Task: estimate the ML-r²SCAN+D3 result for amorphous Se59As33Ge8 (remark: a learned potential made the glass).
Answer: predicted bandgap energy with band tails omitted 1.7 eV

Q: What does ML-HSE06 give for amorphous S51Ge34As15 (remark: a learned potential made the glass)?
A: The predicted bandgap energy with band tails omitted is 2.3 eV.

Task: estimate the ML-HSE06 result for amorphous Ta2O5-doped GeO2 (11.1 mol% Ta2O5) (remark: a learned potential made the glass).
Answer: predicted E_g (with band tails) 4.9 eV

Q: What does ML-HSE06 give for amorphous Y57Si33Al10 oxynitride with 37% N (remark: a learned potential made the glass)?
A: The predicted E_g (with band tails) is 4.0 eV.

Task: estimate the ML-r2SCAN result for amorphous Si53Y22Ta15Ti10 oxynitride with 36% N (remark: a learned potential made the glass).
Answer: predicted E_g (with band tails) 2.4 eV

Q: What does ML-r2SCAN give for amorphous As63Sr20Ba17 oxynitride with 5% N (remark: a learned potential made the glass)?
A: The predicted E_g (with band tails) is 3.2 eV.

Task: estimate the ML-HSE06 result for amorphous Al62Ta38 oxynitride with 36% N (remark: a learned potential made the glass).
Answer: predicted E_g (with band tails) 3.5 eV

Task: estimate the ML-r2SCAN result for a-Ga₀.₆₁Mg₀.₃₉O₀.₉₄₉N₀.₂₃₇ (remark: a learned potential made the glass).
Answer: predicted E_g (with band tails) 2.5 eV

Q: What does ML-r2SCAN give for amorphous Al47Si46Ti7 oxide (remark: a learned potential made the glass)?
A: The predicted E_g (with band tails) is 3.2 eV.

Task: estimate the ML-r²SCAN+D3 result for amorphous S53Sb21As16Si10 (remark: a learned potential made the glass).
Answer: predicted bandgap energy with band tails omitted 1.9 eV

Q: What does ML-r²SCAN+D3 give for amorphous Se68P20Ge12 (remark: a learned potential made the glass)?
A: The predicted bandgap energy with band tails omitted is 1.7 eV.

Task: estimate the ML-r²SCAN+D3 result for amorphous Se37Si33Te30 (remark: a learned potential made the glass).
Answer: predicted bandgap energy with band tails omitted 1.8 eV

Q: What does ML-HSE06 give for amorphous Al47Y41Te12 oxide (remark: a learned potential made the glass)?
A: The predicted E_g (with band tails) is 4.6 eV.

Task: estimate the ML-r2SCAN result for amorphous SiO2-La2O3-SrO (molar ratio 73.2:9.3:17.5) (remark: a learned potential made the glass).
Answer: predicted E_g (with band tails) 4.5 eV

Q: What does ML-HSE06 give for amorphous Ge28Ga8Si9Te39Se16 (remark: a learned potential made the glass)?
A: The predicted bandgap energy with band tails omitted is 1.6 eV.

Q: What does ML-r²SCAN+D3 give for amorphous Se57S22Si13As8 (remark: a learned potential made the glass)?
A: The predicted bandgap energy with band tails omitted is 2.0 eV.

Task: estimate the ML-r2SCAN result for amorphous Si96Al4 oxide (remark: a learned potential made the glass).
Answer: predicted E_g (with band tails) 5.2 eV

Q: What does ML-r2SCAN give for amorphous SiO2-MgO-Ta2O5-Nb2O5 (molar ratio 67.7:24.7:4.3:3.2) (remark: a learned potential made the glass)?
A: The predicted E_g (with band tails) is 3.6 eV.

Q: What does ML-r2SCAN give for amorphous Ge0.74Ta0.26O1.71N0.28 (remark: a learned potential made the glass)?
A: The predicted E_g (with band tails) is 3.0 eV.

Q: What does ML-r2SCAN give for amorphous MgO-Sc2O3-Y2O3-SiO2 (molar ratio 53.7:26.2:8.1:12.1) (remark: a learned potential made the glass)?
A: The predicted E_g (with band tails) is 4.0 eV.

Q: What does ML-HSE06 give for amorphous As45Te44Sb7Si4 (remark: a learned potential made the glass)?
A: The predicted bandgap energy with band tails omitted is 1.4 eV.

Task: estimate the ML-r2SCAN result for amorphous Al2O3-SrO-SiO2 (molar ratio 60:35.2:4.8) (remark: a learned potential made the glass).
Answer: predicted E_g (with band tails) 4.0 eV

Q: What does ML-r2SCAN give for amorphous Al0.52Te0.37Sr0.11O0.99N0.43 (remark: a learned potential made the glass)?
A: The predicted E_g (with band tails) is 2.3 eV.

Q: What does ML-r2SCAN give for amorphous Si0.65Al0.29Y0.06O1.4N0.29 (remark: a learned potential made the glass)?
A: The predicted E_g (with band tails) is 3.8 eV.